# Properties predicted by machine learning for real and hypothetical materials

ML-r²SCAN+rVV10 with HSE06 band edges predicts that orthorhombic OsAs2(010) on a rhombohedral NaYS2(0001) substrate has a valence band discontinuity ΔEv (positive if higher in OsAs2) of -0.7 eV.
ML-r2SCAN predicts that the (0001) face of CaAu3S3 in R-3, #148 has a work function φ of 5.6 eV.
ML-r²SCAN+rVV10 gives a Ta(110)/Si-terminated La2SiO5(010) stack (remark: this method failed a lab check) a W_sep of 1.4 J m-2.
ML-r²SCAN, quasi-harmonic to first order predicts that MgTi2Co2 in P4/mbm has a r2SCAN-calculated average linear thermal expansivity at T = 300 K of 10 ×10⁻⁶ K⁻¹.
ML-r2SCAN gives an amorphous SiO2/HfO2 stack with an oxide layer whose cations are 75% terbium and 25% beryllium (remark: a learned potential made the glass; this method failed a lab check; the HfO2 is largely crystalline) a shift in threshold voltage of -0.33 V.
ML-HSE06 gives Ba2CoPdN in P4/mmm, #123 a predicted energy gap of 0.0 eV.
ML-r²SCAN+rVV10 with HSE06 band edges predicts that interstitial Zn in WO(P2O7) in C2/m (in the growth that favours it most) (remark: further charges may be stable) has a midgap formation energy of -0.8 eV.
ML-HSE06 predicts that RbFeF3·2H2O in Pcca, #54 has an optical permittivity ε_opt of 2.2.
ML-r2SCAN predicts that the (100) surface of Ra2Sc2O5 in Cmce has an ionization energy of 3.6 eV.
ML-r²SCAN+rVV10 gives a neutral S vacancy in Hf6C5S in C2/m (S-rich) an energy of formation of 4.3 eV.
ML-r2SCAN predicts that the (110) surface of Y2Hf3Ir3Cu2Sn2Sb3 in P4mm has a surface energy per unit area of 1.4 J m-2.
ML-r2SCAN gives Sc5Ag4Si6 in Immm an average linear thermal expansivity at T = 300 K of 12 ×10⁻⁶ K⁻¹.